{"compound": "PdTe2/1L BiOCl junction", "method": "ML-r2SCAN+rVV10", "unrelaxed work of adhesion [J m⁻²]": 0.2}
{"compound": "monolayer MoSe2 on PtTe", "method": "ML-r2SCAN+rVV10", "unrelaxed work of adhesion [J m⁻²]": 0.3}
{"compound": "AuAl2(111)/1L GaSe junction", "method": "ML-r2SCAN+rVV10", "unrelaxed work of adhesion [J m⁻²]": 0.3}
{"compound": "Ni(111)/1L phosphorene junction", "method": "ML-r2SCAN+rVV10", "unrelaxed work of adhesion [J m⁻²]": 3.2}
{"compound": "VS2/1L PtSe2 junction", "method": "ML-r2SCAN+rVV10", "unrelaxed work of adhesion [J m⁻²]": 0.3}
{"compound": "Ga(010)/1L GeSe junction", "method": "ML-r2SCAN+rVV10", "unrelaxed work of adhesion [J m⁻²]": 1.2}
{"compound": "monolayer Sb2Te3 on Td-WTe2", "method": "ML-r2SCAN+rVV10", "unrelaxed work of adhesion [J m⁻²]": 0.3}
{"compound": "monolayer PbI2 on Au(110)", "method": "ML-r2SCAN+rVV10", "unrelaxed work of adhesion [J m⁻²]": 0.5}
{"compound": "PdTe2/1L Bi2Se3 junction", "method": "ML-r2SCAN+rVV10", "unrelaxed work of adhesion [J m⁻²]": 0.3}
{"compound": "Rh(111)/1L WSe2 junction", "method": "ML-r2SCAN+rVV10", "unrelaxed work of adhesion [J m⁻²]": 1.3}
{"compound": "monolayer SnSe on Ir(110)", "method": "ML-r2SCAN+rVV10", "unrelaxed work of adhesion [J m⁻²]": 3.8}
{"compound": "VSe2/1L BiOI junction", "method": "ML-r2SCAN+rVV10", "unrelaxed work of adhesion [J m⁻²]": 0.2}
{"compound": "monolayer α-In2Se3 (octahedral In down) on Os(10-10)", "method": "ML-r2SCAN+rVV10", "unrelaxed work of adhesion [J m⁻²]": 3.9}
{"compound": "monolayer MoSe2 on Cd(0001)", "method": "ML-r2SCAN+rVV10", "unrelaxed work of adhesion [J m⁻²]": 0.5}
{"compound": "monolayer WSSe (S side down) on ZrSiTe", "method": "ML-r2SCAN+rVV10", "unrelaxed work of adhesion [J m⁻²]": 0.3}
{"compound": "Sb(01-12)/1L Bi2Te3 junction", "method": "ML-r2SCAN+rVV10", "unrelaxed work of adhesion [J m⁻²]": 0.3}
{"compound": "Au(100)/1L MoSSe (Se side down) junction", "method": "ML-r2SCAN+rVV10", "unrelaxed work of adhesion [J m⁻²]": 0.7}
{"compound": "monolayer MoSSe (S side down) on Sc(10-10)", "method": "ML-r2SCAN+rVV10", "unrelaxed work of adhesion [J m⁻²]": 4.0}
{"compound": "HfSiS/1L PtTe2 junction", "method": "ML-r2SCAN+rVV10", "unrelaxed work of adhesion [J m⁻²]": 0.3}
{"compound": "Td-WTe2/1L MoSi2N4 junction", "method": "ML-r2SCAN+rVV10", "unrelaxed work of adhesion [J m⁻²]": 0.3}
{"compound": "W(111)/1L PdS2 junction", "method": "ML-r2SCAN+rVV10", "unrelaxed work of adhesion [J m⁻²]": 5.8}
{"compound": "monolayer WSSe (Se side down) on Ru(0001)", "method": "ML-r2SCAN+rVV10", "unrelaxed work of adhesion [J m⁻²]": 1.3}
{"compound": "monolayer WSi2N4 on TiC(100)", "method": "ML-r2SCAN+rVV10", "unrelaxed work of adhesion [J m⁻²]": 0.4}
{"compound": "monolayer MoS2 on Zn(0001)", "method": "ML-r2SCAN+rVV10", "unrelaxed work of adhesion [J m⁻²]": 0.5}